crystal, space group, functional, intraband plasma frequency [eV]
Sb₃CrW, "C2/m, monoclinic", ML-r2SCAN, 2.01
SrRu₂Mn₁₀, "Cmcm, orthorhombic", ML-r2SCAN, 1.55